Estimates from a network trained on simulations for possibly hypothetical materials (not simulated directly)

## orthorhombic lanthanum indium selenide (La3InSe6) [P2_12_12, No. 18], La diffusing interstitially, ion charge: 1, path: the easiest
ML-r2SCAN on a learned potential's paths results
E_mig: 1.24 eV

## cubic gadolinium lutetium oxide (Gd3Lu5O12) [Ia-3d, No. 230], O vacancy diffusion, ion charge: -2, path: the easiest
ML-r2SCAN on a learned potential's paths results
E_mig: 0.55 eV

## Rh5N6 [P63/mcm], N migration by the vacancy mechanism, path: the easiest
ML-r2SCAN on a learned potential's paths results
E_mig: 2.07 eV

## tetragonal calcium zirconium titanium oxide (Ca4ZrTi3O12) [I4mm, No. 107], Ca diffusing interstitially, ion charge: 2, path: the easiest
ML-r2SCAN on a learned potential's paths results
E_mig: 0.56 eV

## tetragonal ordered In0.5Ga0.5As [P-4m2, No. 115], In vacancy diffusion, ion charge: 3, path: the easiest
ML-r2SCAN on a learned potential's paths results
E_mig: 1.68 eV

## La3Sm3Al8Au2O22 [P4/mbm], O migration by the vacancy mechanism, charge: -2, path: the easiest
ML-r2SCAN+U on a learned potential's paths results
E_mig: 0.88 eV

## trigonal calcium magnesium arsenide (CaMg2As2) [P-3m1, No. 164], Mg diffusing interstitially, ion charge: 1, path: the easiest
ML-HSE06 on a learned potential's paths results
E_mig: 0.86 eV

## cubic Co-Cu compound Co3Cu [Pm-3m, No. 221], Co diffusing interstitially, path: the easiest
ML-r2SCAN on a learned potential's paths results
E_mig: 0.29 eV

## BaVO3 [P21/c], Ba migration by the interstitial mechanism, charge: 3, path: the easiest
ML-r2SCAN+U on a learned potential's paths results
E_mig: 0.70 eV

## orthorhombic carborundum [Pbam, No. 55], Si vacancy diffusion, ion charge: 3, path: the easiest
ML-HSE06 on a learned potential's paths results
E_mig: 1.71 eV

## Be3B2O3N2 [R3m], N migration by the vacancy mechanism, charge: 2, path: the easiest
ML-r2SCAN on a learned potential's paths results
E_mig: 3.74 eV

## tetragonal CaGeP2 [I-42d, No. 122], Ca vacancy diffusion, ion charge: 2, path: the easiest
ML-HSE06 on a learned potential's paths results
E_mig: 0.55 eV

## Mg2Cd3SeS4 [I-4m2], Cd migration by the vacancy mechanism, charge: 2, path: the easiest
ML-r2SCAN+rVV10 on a learned potential's paths results
E_mig: 0.81 eV

## orthorhombic zirconium palladium germanide (ZrPdGe3) [Cmmm, No. 65], Ge vacancy diffusion, path: the easiest
ML-r2SCAN on a learned potential's paths results
E_mig: 0.39 eV

## orthorhombic Bi2SeTe2 [Immm, No. 71], Bi diffusing interstitially, ion charge: 3, path: the easiest
ML-HSE06 on a learned potential's paths results
E_mig: 0.69 eV

## SrGeTe2 [Pm], Sr migration by the vacancy mechanism, charge: 2, path: the easiest
ML-HSE06 on a learned potential's paths results
E_mig: 1.16 eV

## tetragonal platinic oxide [P4_2/mnm, No. 136], O vacancy diffusion, path: the easiest
ML-r2SCAN on a learned potential's paths results
E_mig: 2.47 eV

## trigonal gallium vanadium oxide (Ga4V2O9) [P-3c1, No. 165], O vacancy diffusion, ion charge: -2, path: the easiest
ML-HSE06 on a learned potential's paths results
E_mig: 0.84 eV

## rhombohedral BaSr3Ni2Mo2O12 [R3m, No. 160], Sr vacancy diffusion, ion charge: 2, path: the easiest
ML-r2SCAN+U on a learned potential's paths results
E_mig: 3.00 eV

## rhombohedral bismuth sesquioxide [R-3m, No. 166], O vacancy diffusion, ion charge: -2, path: the easiest
ML-r2SCAN+rVV10 on a learned potential's paths results
E_mig: 0.60 eV

## rhombohedral gold tin niobium sulfide (AuSnNb2S4) [R-3m, No. 166], S vacancy diffusion, path: the easiest
ML-r2SCAN on a learned potential's paths results
E_mig: 1.46 eV

## Mg2CrW3O9 [Pbcn], Cr migration by the vacancy mechanism, charge: 2, path: the easiest
ML-HSE06 on a learned potential's paths results
E_mig: 2.45 eV

## monoclinic manganese(II) aluminate [P2_1/m, No. 11], O vacancy diffusion, ion charge: -2, path: the easiest
ML-HSE06 on a learned potential's paths results
E_mig: 0.99 eV

## rhombohedral K-Pd-Pb compound K6PdPb2 [R-3m, No. 166], Pd vacancy diffusion, path: the easiest
ML-r2SCAN on a learned potential's paths results
E_mig: 1.24 eV

## tetragonal Li2Tl3In3Ag4Se8S4 [I-4, No. 82], In vacancy diffusion, ion charge: 1, path: the easiest
ML-HSE06 on a learned potential's paths results
E_mig: 1.01 eV

## Tl2Te3 [R-3m], Tl migration by the interstitial mechanism, charge: 3, path: the easiest
ML-r2SCAN+rVV10 on a learned potential's paths results
E_mig: 0.31 eV

## orthorhombic calcium niobium nitride (Ca5NbN5) [Pbcm, No. 57], Ca vacancy diffusion, ion charge: 2, path: the easiest
ML-r2SCAN on a learned potential's paths results
E_mig: 1.03 eV

## orthorhombic Sr3CO [Pnma, No. 62], Sr diffusing interstitially, ion charge: 2, path: the easiest
ML-HSE06 on a learned potential's paths results
E_mig: 0.13 eV

## tetragonal Ta-Nb-Au compound Ta2NbAu2 [I4/mmm, No. 139], Ta vacancy diffusion, path: the easiest
ML-r2SCAN on a learned potential's paths results
E_mig: 1.88 eV

## triclinic Ca2La2Lu4MgO12 [P1, No. 1], O diffusing interstitially, ion charge: -2, path: the easiest
ML-HSE06 on a learned potential's paths results
E_mig: 1.02 eV

## cubic samarium sesquioxide [Ia-3, No. 206], O vacancy diffusion, ion charge: -2, path: the easiest
ML-r2SCAN on a learned potential's paths results
E_mig: 0.93 eV

## tetragonal Ca-La-Y-Ru compound CaLa2YRu [I-4m2, No. 119], Ru vacancy diffusion, path: the easiest
ML-r2SCAN on a learned potential's paths results
E_mig: 1.50 eV